| compound | symmetry | functional | hole mass [m_e] |
|---|---|---|---|
| Cs2KTmAs2 | Pc | ML-r²SCAN+rVV10 | 1.44 |
| InScF6 | C2/m | ML-r²SCAN+rVV10 | 4.3 |
| TlScW2O8 | P2/c, no. 13 | ML-r2SCAN | 2.39 |
| Na2MgHf2S6 | C2/m | ML-r2SCAN | 0.86 |
| K3ZrInPtF14 | I-4, no. 82 | ML-r2SCAN | 35 |
| CoMoSeO6 | P-1, no. 2 | ML-r²SCAN+U | 5.2 |
| KTl2UBr8 | P2/m, no. 10 | ML-r²SCAN+rVV10 | 1.75 |
| CdMnHf2O7 | Cmcm, no. 63 | ML-r²SCAN+U+rVV10 | 2.30 |